# Output of a DFT surrogate (not simulated directly)

We ran ML-r2SCAN+rVV10 with HSE06 band edges on a film of Bi2O2Se (103) on Cu2CdSiTe4 (001) and found that its valence band offset ΔE_v (positive if lower in Cu2CdSiTe4) is -0.99 eV. We ran ML-r2SCAN+rVV10 with HSE06 band edges on single-layer ZrS2 contacted by 1T-TaS2 (remark: this method failed a lab check) and found that its n-type barrier height is 0.35 eV. When lithium substituting for cadmium (Li_Cd) in Cd4TeO3 (space group Pmm2) (Δμ at the growth limit of lowest defect ΔH_f) is calculated with ML-r2SCAN+rVV10 with HSE06 band edges (remark: further charges may be stable), the defect formation energy with E_F halfway between the VBM and CBM is 1.14 eV. When V2YbNa3Si3O14 (space group Pmn21) is calculated with ML-r2SCAN and HSE06, the electronic part of the relative permittivity (ε_el) is 2.73. When AgSr6P5 (space group P63/mmc) is calculated with ML-r2SCAN+rVV10, the bulk modulus is 47.4 GPa. When tin substituting for phosphorus (Sn_P) in YP2 (space group P21/c) is calculated with ML-DD-RSH-CAM (remark: further charges may be stable), the acceptor ionization energy (−1/0) is 0.33 eV. We ran ML-r2SCAN meta-GGA on a-Co-B-Fe (22 at.% B and 14 at.% Fe, balance Co) (remark: a learned potential made the glass; the modulus is about 15% above a fully relaxed glass's) and found that its Young's modulus is 184 GPa. We ran ML-r2SCAN meta-GGA on the (1 0 1) surface plane of Ta3Ni2Si4 (space group Pnma) and found that its work function Φ is 4.60 eV. We ran ML-r2SCAN meta-GGA on BaGe2C (space group P422) and found that its intrinsic resistivity at 300 K is 52 micro-ohm cm. We ran ML-r2SCAN meta-GGA on K2LiTaO4 (space group I-4) and found that its mean linear CTE at room temperature is 20.9 ppm/°C. When VHgAgO4 (space group Cm) is calculated with ML-r2SCAN meta-GGA (remark: without LO-TO splitting), the ω_max(Γ) is 868 cm⁻¹. We ran ML-r2SCAN meta-GGA on CrW5V4 (space group P4/mmm) and found that its rigidity modulus is 85 GPa. When ordered Sr0.5Ba0.5SnTe2 (space group P2/m) is calculated with ML-r2SCAN+rVV10, the hole mass is 0.48 mₑ. When a neutral vacancy on the strontium sublattice (V_Sr) in GdSr2O4 (space group Pbam) (Sr-rich growth conditions) is calculated with ML-r2SCAN meta-GGA, the formation energy E_f is 8.43 eV. When OsAlCa2O6 (space group P21/c) is calculated with ML-r2SCAN meta-GGA, the bulk modulus is 191 GPa. When GdYP2O2N4 (space group Pmc21) is calculated with ML-HSE06 hybrid DFT, the heat of formation is -1.89 eV per atom.